Surrogate-model predictions

zinc-blende AlAs [F-43m], Ga_Al substitutional defect adjacent to one Ta atom in place of a host Al atom
functional: estimated HSE06
association energy for Ga_Al(0) + Ta_Al(0) → Ga_Al–Ta_Al(0): 0.07 eV

β-Ga2O3 [C2/m], complex of lithium at a gallium site and niobium at a gallium site
functional: ML-estimated HSE06
remark: shallow levels aren't counted
ε(0/-1) above the valence band maximum: 3.74 eV

LaAlO3 [R-3c], Ta(i), q = +3, rhombohedral
functional: ML-HSE06
diffusion barrier: 1.78 eV

β-Si3N4, Te on N's site next to interstitial O
functional: surrogate HSE06
fixed-charge binding energy (q = 0): 2.01 eV

baddeleyite (ZrO2), Y on the Zr site beside Ga on the O site
functional: surrogate HSE06
complex binding energy with E_F at mid-gap: 0.95 eV

rock-salt MgO, S on the O site beside an I_O substitution
functional: ML-HSE06
remark: shallow levels aren't counted
ε(+1/-1) measured down from the conduction band edge: 0.41 eV

Y3Al5O12, interstitial La atoms, q = +3, garnet
functional: ML-predicted r2SCAN
rate-limiting migration barrier: 1.6 eV

alpha-quartz SiO2 [P3221], Be on Si's site next to interstitial F
functional: surrogate HSE06
remark: shallow levels aren't counted
ε(+1/0) measured down from the conduction band edge: 7.04 eV

B4 ZnO, F interstitial and a single F atom replacing O side by side
functional: surrogate HSE06
charge-conserving binding energy for F_O(+1) + F_i(-1) → F_O–F_i(0): 1.1 eV

bixbyite In2O3, one Mn atom in place of a host In atom immediately neighbouring the In vacancy
functional: estimated HSE06
binding energy of the pair in charge state -1: 0.79 eV

monoclinic HfO2, complex of Al on the Hf sublattice and one B atom in place of a host Hf atom at nearest-neighbour separation
functional: ML-predicted HSE06
remark: shallow levels aren't counted
position of the -2/-3 level above the VBM: 5.53 eV

4H-SiC, pair made of substitutional chlorine on the carbon site and a vanadium interstitial defect
functional: ML-predicted HSE
binding energy (positive if they attract) (Cl_C(+1) + vanadium_i(+1) → Cl_C–vanadium_i(+2)): 1.41 eV

2H-WSe2, Cl occupying one Se site in the first coordination shell of a single C interstitial
functional: ML-predicted HSE06
binding energy (Fermi level at mid-gap): 0.33 eV

α-Al2O3 [R-3c], Sr occupying one Al site paired with Mg on the Al sublattice at nearest-neighbour distance
functional: estimated HSE06
remark: shallow levels aren't counted
energy of the -1/-2 transition above the valence band top: 1.93 eV

wurtzite GaN [P63mc], complex of Nb replacing a Ga atom and a Li atom at an interstitial site
functional: ML-estimated HSE06
complex binding energy with E_F at mid-gap: -0.79 eV

SnO, Te(i)(+4), tetragonal
functional: ML-predicted r2SCAN
kinetic barrier to long-range diffusion: 1.19 eV

Hf0.5Zr0.5O2 in hafnia's polar orthorhombic form, with Hf and Zr in alternate (001) planes, Be_Hf substitution paired with a vacant oxygen site
functional: ML-predicted HSE06
remark: shallow levels aren't counted
-2/-4 level relative to the VBM: 5.47 eV

zinc-blende GaP, C substituting for P next to Fe on the Ga site
functional: ML-HSE06
remark: shallow levels aren't counted
-1/-2 thermodynamic level (from VBM): 1.43 eV

crystalline InGaZnO4, with Ga and Zn ordered in rows, Ge atom occupying an In site paired with Sn in place of one Zn atom
functional: surrogate HSE06
remark: shallow levels aren't counted
CBM-referenced depth of ε(+3/+2): 0.24 eV

rock-salt TiC, vacancy-mediated S_C (V_C partner)
functional: ML-estimated r2SCAN
hopping barrier for long-range diffusion: 4.21 eV

rutile GeO2, Li_Ge-Ti_Ge pair
functional: surrogate HSE06
remark: shallow levels aren't counted
energy of the -1/-2 transition below the conduction band bottom: 2.3 eV

zinc-blende GaAs, 1NN complex of the N_i defect with substitutional Se on the As site
functional: ML-predicted HSE06
remark: shallow levels aren't counted
ε(+1/0) measured down from the conduction band edge: 1.21 eV

CuAu-type InGaAs2, one Fe atom in an interstitial position as a nearest neighbour of Ge substituting for In, an ordered alloy
functional: ML-predicted HSE06
remark: shallow levels aren't counted
ε(+2/+1) above the valence band maximum: 0.27 eV

wurtzite BeO [P63mc], one Li atom in place of a host Be atom and the Mg-on-Be substitution side by side
functional: ML-estimated HSE06
binding energy associated with Li_Be(-1) + Mg_Be(0) → Li_Be–Mg_Be(-1): -0.08 eV

rutile TiO2, Ga_Ti-Cr_i complex
functional: ML-predicted HSE06
remark: shallow levels aren't counted
transition level above valence band (+3/+2): 0.3 eV

zircon-type HfSiO4, Ni occupying one Si site adjacent to substitutional C on the O site
functional: ML-HSE06
binding energy of the pair in charge state +1: 4.51 eV

ZnTe [F-43m], Li on Zn's site next to Li on Zn's site
functional: surrogate HSE06
remark: shallow levels aren't counted
ε(-1/-2) referenced to the valence band edge: 0.27 eV

zinc-blende CdTe, Co_i, q = 0
functional: surrogate HSE06
long-range migration barrier: 0.35 eV

rutile SnO2, interstitial vanadium paired with interstitial vanadium
functional: ML-HSE06
binding energy of the complex (energy cost of separating the pair) for vanadium_i[1+] + vanadium_i[1+] -> (vanadium_i–vanadium_i)[2+]: 0.94 eV

germanium, sulfur replacing a germanium atom paired with interstitial nitrogen
functional: ML-HSE06
neutral binding energy: 1.42 eV

ceria (CeO2) [Fm-3m], nitrogen interstitial beside substitutional boron on the cerium sublattice
functional: ML-predicted HSE06
remark: shallow levels aren't counted
ε(+2/+1) referenced to the valence band edge: 1.81 eV

ZnSe [F-43m], vacancy-mediated Sc diffusion, zinc-blende, on Zn's site, paired with a vacancy of Zn, charge -1
functional: surrogate HSE06
migration barrier: 1.47 eV